Surrogate-model predictions

trigonal silica(101̄0) with a tetragonal Nb₃Si(100) overlayer was studied in surrogate r2SCAN+rVV10 (remark: this method failed a lab check: work of separation), where its ideal work of separation equals 3 J/m².
Within surrogate r2SCAN+rVV10, I4/mcm Mo5Si3(110) on P-4m2 Ga2AsP(100) [zincblende (110)] (remark: this method failed a lab check: work of separation) is found to have an ideal work of separation of 2.2 J/m².
trigonal CaMg₂Bi₂(0001) with a cubic thorium monophosphide (100) overlayer was studied in surrogate r2SCAN+rVV10 (remark: this method failed a lab check: work of separation), where its ideal work of separation equals 1.2 J/m².
cubic V₃Sb(100) with a tetragonal Mn₃Ga(001) overlayer was studied in surrogate r2SCAN+rVV10, where its ideal work of separation equals 3.6 J/m².
tungsten(100) (Im3̄m) with a tetragonal Nb₃Si(100) overlayer was studied in surrogate r2SCAN+rVV10, where its ideal work of separation equals 5.5 J/m².
cubic indium antimonide (110) with a cubic hafnium nitride (100) overlayer was studied in surrogate r2SCAN+rVV10 (remark: this method failed a lab check: work of separation), where its ideal work of separation equals 1.2 J/m².
Within surrogate r2SCAN+rVV10, rhombohedral yttrium oxyfluoride (0001) with a tetragonal iron palladium (001) overlayer (remark: this method failed a lab check: work of separation) is found to have an ideal work of separation of 1 J/m².
P-3m1 ZrSe2(0001) on P63mc ZnO(0001)A was studied in surrogate r2SCAN+rVV10, where its ideal work of separation equals 1 J/m².